According to ML-r²SCAN, Cd3 Y5 (P4/mmm, no. 123) has a transverse sound speed of 2.3 km/s.

At the ML-r²SCAN level, La6 Nb1 V2 (P6/mmm, no. 191) shows an absorption of a small sphere in water (400 to 700 nm) of 13 μm²/μm³.

According to ML-HSE06, B2 Mo1 O6 (P2, no. 3) has an estimated least direct gap of 4.2 eV.

According to ML-r²SCAN, La4CoSb (P21/m) has a rms Fermi velocity of 2.3 ×10⁵ m/s.

At the ML-r²SCAN level, Fe8 Pt1 (I4/mmm, no. 139) shows a mean interband ε2 from 800 to 2500 nm of 34.

At the ML-r2SCAN+rVV10 level, Ba2HfSc2Te2P2 (Cmmm) shows a universal anisotropy index of 0.7.

At the ML-r2SCAN with HSE06's shift level, non-crystalline (SiO₂)₀.₅₇(SrO)₀.₄₃ (remark: a learned potential made the glass; this method failed a lab check) shows a refractive index at 633 nm of 1.62.

At the ML-r2SCAN+rVV10 shifted to the HSE06 gap level, Sn1 Sr3 Te4 (I4/mmm, no. 139) shows an estimated onset above band gap of 0.00 eV.

According to ML-r²SCAN, Ca2Cu4Al5 (Fmmm) has a resistivity times mean free path of 20 ×10⁻¹⁶ Ω m².

According to ML-r2SCAN+rVV10, Cs3InAl3GeBr6Cl6 (R-3m) has a density of 3.2 g/cm³.

At the ML-r2SCAN+rVV10 shifted to the HSE06 gap level, H24C25S2N4O8 (P-3) shows a refractive index at 589 nm of 1.8.

According to ML-r²SCAN, C1 Hf1 In1 Sc2 (Fmmm, no. 69) has an interband ε2 (5 eV) of 8.4.

At the ML-r2SCAN+U level, Co1 Li2 O2 (Immm, no. 71) shows an ionic permittivity of 4.3.

According to ML-r²SCAN, Ra3Y2Cu2PtO10 (C2/m) has a vibrational free energy (200 K) of 36 meV/atom.

At the ML-r2SCAN+rVV10 level, C₄H₁₄N₂F₆Se₂Zn (C2/c, no. 15) shows an elastic constant (C13) of 15 GPa.

At the ML-r²SCAN level, Lu6 Te5 Zn1 (C2/m, no. 12) shows a resistivity times mean free path along worst axis of 27 ×10⁻¹⁶ Ω m².